Machine-learning estimates, not calculations

At the ML-estimated HSE06 level, one Ti atom in place of a host Hf atom next to the Cu_i defect in monoclinic HfO2 shows a binding energy (positive if they attract) (Ti_Hf(-2) + Cu_i(-1) → Ti_Hf–Cu_i(-3)) of -0.08 eV.

According to ML-HSE06, a complex of C on the Si sublattice and Ru on the Si sublattice at nearest-neighbour separation in 3C-SiC has a binding energy with the Fermi level at mid-gap of 0.32 eV.

According to ML-predicted HSE06, a single Mn interstitial adjacent to a vacant N site in wurtzite GaN has a E_B (neutral) of 2.13 eV.

According to estimated HSE06, the Sc_Al substitutional defect with the Mn_Al substitutional defect as its nearest neighbour in w-AlN has a pair binding energy (Mn_Al(0) + Sc_Al(0) → Mn_Al–Sc_Al(0)) of 0.12 eV.

According to ML-HSE06, Ga occupying one O site next to one C atom in place of a host Si atom in α-quartz SiO2 has a pair binding energy at total charge 0 of 2.71 eV.

According to surrogate HSE06, F on Si's site next to interstitial Li in diamond cubic Si has a binding energy of the +2 complex of 0.45 eV.

According to estimated HSE06, the first-neighbour pair formed by Mg occupying one Sn site and Y occupying one Sn site in rutile SnO2 (P42/mnm) has a binding energy (positive if they attract) (Mg_Sn(0) + Y_Sn(-1) → Mg_Sn–Y_Sn(-1)) of 0.95 eV.

At the estimated HSE06 level, In on Ga's site next to Mo on Ga's site in β-Ga2O3 shows a binding energy evaluated at mid-gap of -0.01 eV.

At the ML-HSE06 level, an interstitial Cu atom immediately neighbouring a single Al atom replacing C in diamond shows a complex binding energy, Al_C(0) + Cu_i(+1) → Al_C–Cu_i(+1) of 1.22 eV.

At the ML-HSE06 level, a single Ti atom replacing Zr as a nearest neighbour of an extra N atom between lattice sites in monoclinic ZrO2 (P21/c) shows a binding energy when E_F lies at the host's own trapped hole's level of 0.98 eV.

According to estimated HSE06, substitutional N on the O site and S occupying one O site side by side in α-Al2O3 (R-3c) has a reaction energy gain for N_O(0) + S_O(+1) → N_O–S_O(+1) of 1.54 eV.

At the ML-HSE06 level, a complex of substitutional silver on the germanium sublattice and a C_i interstitial in germanium shows an energy released by the reaction Ag_Ge(0) + C_i(+1) → Ag_Ge–C_i(+1) of 1.14 eV.